At the ML-HSE06+SOC level, the In0.3125Al0.3125Ga0.375As0.25Sb0.75/AlAs0.125Sb0.875 heterojunction, coherently strained to (001)-oriented InP (remark: this method failed a lab check) shows a conduction band offset E_c(AlAs0.125Sb0.875) − E_c(In0.3125Al0.3125Ga0.375As0.25Sb0.75) of 0.1 eV.
At the ML-HSE06+SOC level, the GaAs0.375Sb0.625/Al0.25Ga0.75As0.5Sb0.5 heterojunction, coherently strained to (001)-oriented GaAs (remark: this method failed a lab check) shows a conduction band offset E_c(Al0.25Ga0.75As0.5Sb0.5) − E_c(GaAs0.375Sb0.625) of 0.1 eV.
At the ML-HSE06+SOC level, the MgSe/Al0.5625Ga0.4375As0.4375Sb0.5625 heterojunction, coherently strained to (001)-oriented InP0.75Sb0.25 (remark: this method failed a lab check) shows a conduction band offset E_c(Al0.5625Ga0.4375As0.4375Sb0.5625) − E_c(MgSe) of 0.0 eV.
According to ML-HSE06+SOC, the In0.25Al0.75P/GaAs0.3125P0.6875 heterojunction, coherently strained to (110)-oriented GaAs (remark: this method failed a lab check) has a conduction band offset E_c(GaAs0.3125P0.6875) − E_c(In0.25Al0.75P) of 0.2 eV.
According to ML-HSE06+SOC, the Sn/GaAs0.1875P0.375Sb0.4375 heterojunction, coherently strained to (110)-oriented GaAs (remark: this method failed a lab check) has a conduction band offset E_c(GaAs0.1875P0.375Sb0.4375) − E_c(Sn) of 0.5 eV.
At the ML-HSE06+SOC level, the InAs0.5625P0.4375/AlSb heterojunction, coherently strained to (001)-oriented GaSb (remark: this method failed a lab check) shows a conduction band offset E_c(AlSb) − E_c(InAs0.5625P0.4375) of 1.2 eV.
At the ML-HSE06+SOC level, the Si0.09375Ge0.90625/Si0.90625Sn0.09375 heterojunction, coherently strained to (001)-oriented Si0.25Ge0.75 (remark: this method failed a lab check) shows a conduction band offset E_c(Si0.90625Sn0.09375) − E_c(Si0.09375Ge0.90625) of -0.5 eV.
At the ML-HSE06+SOC level, the MgS0.3125Se0.6875/InAs heterojunction, coherently strained to (001)-oriented InP (remark: this method failed a lab check) shows a conduction band offset E_c(InAs) − E_c(MgS0.3125Se0.6875) of -1.3 eV.
According to ML-HSE06+SOC, the In0.8125Al0.1875As/GaAs0.9375Sb0.0625 heterojunction, coherently strained to (001)-oriented InP (remark: this method failed a lab check) has a conduction band offset E_c(GaAs0.9375Sb0.0625) − E_c(In0.8125Al0.1875As) of 0.1 eV.
According to ML-HSE06+SOC, In0.375Al0.625As0.5P0.5/Si0.6875Ge0.3125 on Ge(001) (remark: this method failed a lab check) has a conduction band offset E_c(Si0.6875Ge0.3125) − E_c(In0.375Al0.625As0.5P0.5) of -0.6 eV.
At the ML-HSE06+SOC level, Si0.15625Ge0.84375/Si on In0.3125Ga0.6875P(110) (remark: this method failed a lab check) shows a conduction band offset E_c(Si) − E_c(Si0.15625Ge0.84375) of -0.4 eV.
According to ML-HSE06+SOC, the In0.3125Ga0.6875As0.25Sb0.75/Zn0.3125Mg0.6875Se0.1875Te0.8125 heterojunction, coherently strained to (001)-oriented CdSe0.5Te0.5 (remark: this method failed a lab check) has a conduction band offset E_c(Zn0.3125Mg0.6875Se0.1875Te0.8125) − E_c(In0.3125Ga0.6875As0.25Sb0.75) of 1.1 eV.
At the ML-HSE06+SOC level, the GaAs0.4375Sb0.5625/In0.625Ga0.375As heterojunction, coherently strained to (001)-oriented GaAs (remark: this method failed a lab check) shows a conduction band offset E_c(In0.625Ga0.375As) − E_c(GaAs0.4375Sb0.5625) of -0.7 eV.
According to ML-HSE06+SOC, the In0.75Ga0.25P/AlAs0.25Sb0.75 heterojunction, coherently strained to (001)-oriented GaSb (remark: this method failed a lab check) has a conduction band offset E_c(AlAs0.25Sb0.75) − E_c(In0.75Ga0.25P) of 0.8 eV.
At the ML-HSE06+SOC level, the In0.5625Al0.125Ga0.3125As/In0.4375Al0.5625As0.75Sb0.25 heterojunction, coherently strained to (001)-oriented InP (remark: this method failed a lab check) shows a conduction band offset E_c(In0.4375Al0.5625As0.75Sb0.25) − E_c(In0.5625Al0.125Ga0.3125As) of 0.6 eV.
According to ML-HSE06+SOC, the Si0.6875Ge0.3125/InAs0.375P0.625 heterojunction, coherently strained to (110)-oriented Si (remark: this method failed a lab check) has a conduction band offset E_c(InAs0.375P0.625) − E_c(Si0.6875Ge0.3125) of -0.3 eV.
According to ML-HSE06+SOC, the Hg0.6875Zn0.3125Se0.75Te0.25/In0.9375Ga0.0625As0.4375P0.5625 heterojunction, coherently strained to (001)-oriented GaSb (remark: this method failed a lab check) has a conduction band offset E_c(In0.9375Ga0.0625As0.4375P0.5625) − E_c(Hg0.6875Zn0.3125Se0.75Te0.25) of 0.4 eV.
At the ML-HSE06+SOC level, the In0.8125Al0.1875P/In0.625Ga0.375As0.4375P0.5625 heterojunction, coherently strained to (001)-oriented In0.6875Al0.3125As (remark: this method failed a lab check) shows a conduction band offset E_c(In0.625Ga0.375As0.4375P0.5625) − E_c(In0.8125Al0.1875P) of -0.4 eV.
At the ML-HSE06+SOC level, the In0.25Ga0.75As0.0625Sb0.9375/AlAs0.25Sb0.75 heterojunction, coherently strained to (110)-oriented GaSb (remark: this method failed a lab check) shows a conduction band offset E_c(AlAs0.25Sb0.75) − E_c(In0.25Ga0.75As0.0625Sb0.9375) of 0.5 eV.
At the ML-HSE06+SOC level, the In0.5Al0.5As/In0.0625Al0.625Ga0.3125As0.1875Sb0.8125 heterojunction, coherently strained to (110)-oriented GaSb (remark: this method failed a lab check) shows a conduction band offset E_c(In0.0625Al0.625Ga0.3125As0.1875Sb0.8125) − E_c(In0.5Al0.5As) of 0.9 eV.
According to ML-HSE06+SOC, the AlSb/In0.625Ga0.375As0.4375Sb0.5625 heterojunction, coherently strained to (110)-oriented InP (remark: this method failed a lab check) has a conduction band offset E_c(In0.625Ga0.375As0.4375Sb0.5625) − E_c(AlSb) of -0.4 eV.
At the ML-HSE06+SOC level, the Ge/Si0.9375Ge0.0625 heterojunction, coherently strained to (110)-oriented GaAs (remark: this method failed a lab check) shows a conduction band offset E_c(Si0.9375Ge0.0625) − E_c(Ge) of -0.4 eV.
At the ML-HSE06+SOC level, the In0.75Ga0.25P/In0.375Al0.625As heterojunction, coherently strained to (001)-oriented InP (remark: this method failed a lab check) shows a conduction band offset E_c(In0.375Al0.625As) − E_c(In0.75Ga0.25P) of 0.3 eV.
At the ML-HSE06+SOC level, the Hg0.625Cd0.375Se/Hg0.3125Zn0.6875Se heterojunction, coherently strained to (001)-oriented GaAs (remark: this method failed a lab check) shows a conduction band offset E_c(Hg0.3125Zn0.6875Se) − E_c(Hg0.625Cd0.375Se) of 0.8 eV.
At the ML-HSE06+SOC level, MgS/Al0.6875Ga0.3125As0.4375P0.5625 on In0.25Ga0.75P(001) (remark: this method failed a lab check) shows a conduction band offset E_c(Al0.6875Ga0.3125As0.4375P0.5625) − E_c(MgS) of -0.3 eV.
According to ML-HSE06+SOC, In0.4375Ga0.5625As/In0.1875Al0.0625Ga0.75As on InP(001) (remark: this method failed a lab check) has a conduction band offset E_c(In0.1875Al0.0625Ga0.75As) − E_c(In0.4375Ga0.5625As) of 0.1 eV.
According to ML-HSE06+SOC, Al0.5625Ga0.4375Sb/In0.5Al0.5As0.6875Sb0.3125 on InP(110) (remark: this method failed a lab check) has a conduction band offset E_c(In0.5Al0.5As0.6875Sb0.3125) − E_c(Al0.5625Ga0.4375Sb) of -0.1 eV.
At the ML-HSE06+SOC level, In0.1875Al0.8125As0.6875P0.3125/In0.0625Al0.8125Ga0.125As0.625Sb0.375 on AlAs(110) (remark: this method failed a lab check) shows a conduction band offset E_c(In0.0625Al0.8125Ga0.125As0.625Sb0.375) − E_c(In0.1875Al0.8125As0.6875P0.3125) of -0.1 eV.
According to ML-HSE06+SOC, Zn0.8125Mg0.1875S0.1875Te0.8125/ZnTe on ZnTe(001) (remark: this method failed a lab check) has a conduction band offset E_c(ZnTe) − E_c(Zn0.8125Mg0.1875S0.1875Te0.8125) of 0.3 eV.
According to ML-HSE06+SOC, the GaAs/In0.375Ga0.625P heterojunction, coherently strained to (001)-oriented GaP (remark: this method failed a lab check) has a conduction band offset E_c(In0.375Ga0.625P) − E_c(GaAs) of 0.0 eV.
At the ML-HSE06+SOC level, the Zn0.3125Cd0.6875Se/Al0.375Ga0.625As0.875P0.125 heterojunction, coherently strained to (001)-oriented GaAs (remark: this method failed a lab check) shows a conduction band offset E_c(Al0.375Ga0.625As0.875P0.125) − E_c(Zn0.3125Cd0.6875Se) of 0.9 eV.
At the ML-HSE06+SOC level, In0.125Al0.875As/GaAs0.9375P0.0625 on In0.25Ga0.75As(110) (remark: this method failed a lab check) shows a conduction band offset E_c(GaAs0.9375P0.0625) − E_c(In0.125Al0.875As) of -0.5 eV.